Estimates for ideal, clean interfaces

* Au(111)/MoSi-terminated Mo3Si(001) interface: surrogate r²SCAN+rVV10 (remark: this method has passed no lab check, and failed one on pairs that react) ideal work of separation (W_sep) 2.87 J m-2
* InP(111)B (F-43m) with a Sr2NI(0001) (R-3m) overlayer: surrogate r²SCAN+rVV10 separation work 0.22 J m-2
* Pbam Ru5Si3(110) on Pm-3m HfRu(110): surrogate r²SCAN+rVV10 separation work 4.55 J m-2
* Fm-3m GeTe(100) on Pm-3m KZnF3(100): surrogate r²SCAN+rVV10 separation work 0.54 J m-2
* CeO2(111) (Fm-3m) with a SnS2(0001) (P-3m1) overlayer: surrogate r²SCAN+rVV10 separation work 0.55 J m-2
* Fd-3m ScNi2(111) on P-6m2 WN(10-12): surrogate r²SCAN+rVV10 separation work 4.5 J m-2
* La2O3(0001) (P-3m1) with a SrTe(100) (Fm-3m) overlayer: surrogate r²SCAN+rVV10 separation work 0.74 J m-2
* Co(0001) on NbO(110) (niobium monoxide structure): surrogate r²SCAN+rVV10 (remark: this method has passed no lab check, and failed one on pairs that react) ideal work of separation (W_sep) 3.27 J m-2
* Cu3NbSe4(110) (P-43m) with a K2SnCl6(110) (Fm-3m) overlayer: surrogate r²SCAN+rVV10 separation work 0.27 J m-2
* Nb21S8(110) (I4/m) with a V(100) (Im-3m) overlayer: surrogate r²SCAN+rVV10 separation work 4.45 J m-2
* LaOF(101) (P4/nmm) with a LaPb3(111) (Pm-3m) overlayer: surrogate r²SCAN+rVV10 (remark: this method failed a lab check: work of separation) separation work 0.76 J m-2
* K2S3(100) (Cmc21) with a MgCu2(100) (Fd-3m) overlayer: surrogate r²SCAN+rVV10 (remark: this method failed a lab check: work of separation) separation work 1.6 J m-2
* I4/mcm Ta2Ni(211) on R-3m CdCl2(0001): surrogate r²SCAN+rVV10 (remark: this method failed a lab check: work of separation) separation work 1.05 J m-2
* Fm-3m ScN(100) on F-43m SiC(110): surrogate r²SCAN+rVV10 separation work 1.33 J m-2
* NiWO4(120) (P2/c) with a ZnGeP2(100) (I-42d) overlayer: surrogate r²SCAN+rVV10 separation work 0.91 J m-2
* BaAg2(011) (Imma) with a Ti5Te4(100) (I4/m) overlayer: surrogate r²SCAN+rVV10 separation work 0.54 J m-2
* VTc(111) (Pm-3m) with a CoSi2(111) (Fm-3m) overlayer: surrogate r²SCAN+rVV10 separation work 4.21 J m-2
* Pd(001) on Sr-ended SrVO3(001) (cubic perovskite structure): surrogate r²SCAN+rVV10 (remark: this method has passed no lab check, and failed one on pairs that react) ideal work of separation (W_sep) 1.46 J m-2
* R-3m Bi(0001) on R-3m LaCuO2(01-12): surrogate r²SCAN+rVV10 (remark: this method failed a lab check: work of separation) separation work 0.45 J m-2
* NaCl(100) (Fm-3m) with a Bi2SiO5(110) (Cmc21) overlayer: surrogate r²SCAN+rVV10 separation work 0.23 J m-2
* BaCl2(100) (Pnma) with a NbSb2(10-1) (C2/m) overlayer: surrogate r²SCAN+rVV10 (remark: this method failed a lab check: work of separation) separation work 0.33 J m-2
* FeAl3Si2(110) (Pbcn) with an Os(0001) (P63/mmc) overlayer: surrogate r²SCAN+rVV10 separation work 4.6 J m-2
* Y5Ge3(0001) (P63/mcm) with a TiRe(111) (Pm-3m) overlayer: surrogate r²SCAN+rVV10 separation work 3.45 J m-2
* P6/mmm ZrB2(11-20) on P63/mmc AlTi4N3(0001): surrogate r²SCAN+rVV10 separation work 4.48 J m-2